ML-PBEsol predicts that a (102) slab of PbS2 (lead(IV) sulfide) (space group #140) has a surface formation energy of 0.4 J m-2.

ML-r2SCAN predicts that CrMoSe4 (chromium molybdenum selenide) (space group #187) has a clamped-ion permittivity ε∞ computed with the r2SCAN functional of 16.

ML-r2SCAN predicts that the Zr3Au–AlAs(001) interface has an interface energy per unit area of 0.1 J m-2.

ML-HSE06 predicts that Ca2Ge (space group Fm-3m) has an estimated energy gap of 1.0 eV.

ML-r2SCAN+D3 gives non-crystalline Ga17Sb6Te77 (at.%) (remark: a learned potential made the glass) a form. energy of -0.1 eV/atom.

ML-r2SCAN+U and HSE06 predicts that UNiAsPO8 (space group #139) has an electronic dielectric constant of 3.6.

ML-r2SCAN gives intermetallic RuRh6Zn (112) (space group #123) a surface formation energy of 2.1 J m-2.

ML-r2SCAN gives crystalline Sb3W on an a-ZrO2 substrate (remark: a learned potential made the glass; this method failed a lab check) a WF_eff of 4.5 eV.

ML-r2SCAN predicts that Sc8Zn2In (space group C2/m) has an E_f of -0.2 eV/atom.

ML-RPBE gives intermetallic Mg2HfIn3 (010) (space group #65) a RPBE Ead(OH) of -1.2 eV.

ML-r2SCAN predicts that a neutral vacant gallium site in HfInGa2FeRh (space group #139) (Ga-rich conditions) has an energy of formation of 1.5 eV.

ML-r2SCAN gives a neutral Sn vacancy in NiKSn2 (space group P-3m1) (Sn-rich) an energy of formation of 1.7 eV.

ML-r2SCAN+rVV10 gives a (11-20) slab of Ba3Y4O9 (barium yttrium oxide) (space group #146) a valence band maximum below the vacuum level of 3.9 eV.

ML-r2SCAN+rVV10 predicts that LiNbSeS (space group #198) has an effective hole mass of 0.9 mₑ.

ML-HSE06+SOC predicts that In0.4375Al0.125Ga0.4375P/AlAs1−xPx (x = 0.875), (001) orientation, at the in-plane lattice constant of In0.25Al0.75P (remark: this method failed a lab check) has a valence band offset ΔEv (positive if lower in the second layer) of 0.4 eV.

ML-DD-RSH-CAM gives a substitutional arsenic impurity at the sulfur site in Rb2S2 (rubidium disulfide) (space group #189) (remark: further charges may be stable) an E(1+/0) - E_VBM of 1.6 eV.

ML-r2SCAN+rVV10 gives Nb(CaO3)(SbO3) (space group P3) a modulus of elasticity in shear of 52 GPa.

ML-HSE06 on a learned potential's paths gives migration of the oxygen vacancy in BiPO4 (bismuth phosphate) (space group #88) (ion charge: -2, path: the easiest) a migration barrier of 0.6 eV.

ML-HSE06 predicts that CaGd2Y6Mg23Au2 (space group #127) has an estimated energy gap of 0.0 eV.

ML-r2SCAN+rVV10 predicts that K2YBiTe4 (potassium yttrium bismuth telluride) (space group #54) has a CBM effective mass of 0.4 mₑ.

ML-r2SCAN predicts that Tl3Sr2YO8 (thallium strontium yttrium oxide) (space group #11) has an average lattice thermal conductivity κL at 300 K without isotope scattering (Boltzmann transport equation, r2SCAN) of 2.7 W/m·K.

ML-HSE06+SOC gives In0.8125Ga0.1875As0.375P0.625/InP0.4375Sb0.5625 on InAs(001) (remark: this method failed a lab check) a conduction band offset ΔEc (positive if lower in the first layer) of 0.2 eV.

ML-r2SCAN with hybrid band edges predicts that the interface between a-Ta0.6Al0.4O1.8N0.2 and 4H-SiC (remark: a learned potential made the glass; this method failed a lab check) has a conduction band offset ΔEc (positive if lower in the semiconductor) of 0.3 eV.

ML-r2SCAN gives Sr2YbH2Cl2F2 (space group Cmce) an E_f of -2.6 eV/atom.